Estimated by a model fitted to DFT

Q: What does ML-predicted HSE06 give for the B_Si-Nb_Si complex in α-quartz SiO2 [P3221]?
A: The fixed-charge binding energy for B_Si(-1) + Nb_Si(0) → B_Si–Nb_Si(-1) is 0.47 eV.

Task: estimate the estimated HSE06 result for the As_O-N_O complex in B4 ZnO.
Answer: fixed-charge binding energy for As_O(+1) + N_O(+1) → As_O–N_O(+2) 2.05 eV

Task: estimate the estimated HSE06 result for the 1NN complex of O at an interstitial site with Mn at a site normally held by B in bulk hexagonal BN.
Answer: neutral complex dissociation energy 2.25 eV

Task: estimate the ML-predicted HSE06 result for the N_Si-Cu_i complex in silicon.
Answer: binding energy of the neutral pair 1.62 eV

Task: estimate the ML-HSE06 result for Mn occupying one Ga site next to the Ni_In substitutional defect in CuAu-I ordered InGaAs2 (an ordered alloy).
Answer: fixed-charge binding energy for Mn_Ga(-1) + Ni_In(-1) → Mn_Ga–Ni_In(-2) -0.2 eV

Task: estimate the ML-HSE06 result for Li in place of one Hf atom paired with a Zr atom occupying a Hf site in monoclinic HfO2.
Answer: binding energy (positive if they attract) (Li_Hf(0) + Zr_Hf(0) → Li_Hf–Zr_Hf(0)) 0.06 eV

Task: estimate the ML-estimated HSE06 result for the Ga_Sc-Li_i complex in cubic Sc2O3 [Ia-3].
Answer: binding energy in the neutral charge state 0.81 eV

Task: estimate the estimated HSE06 result for Ca at a site normally held by Ti adjacent to Ca at a site normally held by Ti in rutile TiO2.
Answer: fixed-charge binding energy (q = +1) 0.66 eV

Task: estimate the estimated HSE06 result for Mg on Hf's site next to interstitial F in HfZrO4 [Pc] (an ordered alloy).
Answer: binding energy evaluated at the host's own trapped hole's level -0.04 eV

Q: What does ML-HSE06 give for the Sb-on-In substitution in the first coordination shell of a single Cd atom replacing In in bixbyite In2O3?
A: The charge-conserving binding energy for Cd_In(0) + Sb_In(+2) → Cd_In–Sb_In(+2) is 0.34 eV.

Q: What does ML-estimated HSE06 give for the N interstitial immediately neighbouring a vacancy on the Ga sublattice in monoclinic Ga2O3?
A: The pair binding energy at total charge -2 is 2.8 eV.

Task: estimate the ML-HSE06 result for the nearest-neighbour pair of Sn at a site normally held by Ge and Sn at a site normally held by Ge in rutile GeO2 [P42/mnm].
Answer: binding energy (positive if they attract) (Sn_Ge(0) + Sn_Ge(0) → Sn_Ge–Sn_Ge(0)) -0.11 eV